Source of all values: a machine-learned model estimating the named method's output, not calculations or measurements. Some random noise has been added.

At the ML-predicted HSE06 level, the defect-defect binding energy for Ta on the W sublattice and the O-on-S substitution on neighbouring sites in 1L WS₂ (remark: all defects neutral) is 0.40 eV.
The ML-predicted HSE06 pairing energy for neutral defects (positive means attraction) for Cr on Al's site next to interstitial Co in theta-Al2O3 (C2/m) is 2.1 eV.
What does ML-predicted HSE06 give for the E_b (neutral pair from neutral constituents, positive if bound) of a defect pair of H on the S site and a missing W atom in 2H-tungsten disulfide (P6₃/mmc)? 1.4 eV.
Applied to a complex of Au substituting for Si and O substituting for N in β-N4Si3, ML-predicted HSE06 gives the pair binding energy (neutral pair from neutral constituents, positive = bound) as 5.32 eV.
For the binding energy E_b (neutral defects, energy cost of separating the pair) of Vac_{O}-F_{i} in sinoite (Si2N2O), ML-predicted HSE06 yields 5.92 eV.
If you need the complex binding energy (sum of the two neutral formation energies minus that of the neutral pair) for the nearest-neighbour pair of a single C adatom and an added Mn atom on top of the layer in 1L WSe₂, ML-predicted HSE06 gives about 3.6 eV.
Modelling As on N's site next to interstitial Na in beta-Si3N4 (P63/m) with ML-predicted HSE06, one finds that the pair binding energy (neutral defects, > 0 is attractive) is 0.39 eV.
The ML-predicted HSE06 result for the pair dissociation energy (energy needed to split the neutral pair into isolated neutral defects) of 1L MoSe₂ containing an empty Mo lattice site and the Fe_Mo substitutional defect as nearest neighbours is about 1.29 eV.
Checked the ML-predicted HSE06 binding energy (positive if they attract) (between neutral defects) for the Si_S–Cl_S pair in 2H-molybdenum(IV) sulfide (P6₃/mmc, No. 194) and got about 0.94 eV.
The short answer is that the ML-predicted HSE06 binding energy for neutral pair from neutral constituents (positive if bound) for O_i-Si_O in quartz-type germanium dioxide is 4.3 eV.
The ML-predicted HSE06 data give the binding energy (positive if they attract) (between neutral defects) for a vacancy–nickel defect pair (V(As)–Ni(In)) in CuAu-type In0.5Ga0.5As (ordered mixed crystal) as -0.1 eV.
For the association energy (energy cost of separating the pair) for neutral defects for the Cr–Mo complex (Cr_i–Mo_i) in zircon (ZrSiO4), the ML-predicted HSE06 value is 1.2 eV.
[ML-predicted HSE06] The binding energy (positive if they attract) (between neutral defects) for a nitrogen interstitial paired with oxygen-site selenium in rutile tin(IV) oxide is about 0.7 eV.
ML-predicted HSE06 predicts the association energy (energy released on pairing) for neutral defects for the complex formed by Mo in an interstitial position and the Sc self-interstitial in C-type scandium sesquioxide to be about 0.1 eV.
Question: For interstitial Pt next to interstitial Zr in C (Fd-3m), what is the binding energy of the complex (neutral defects, positive if bound) in ML-predicted HSE06? Answer: 4.7 eV.
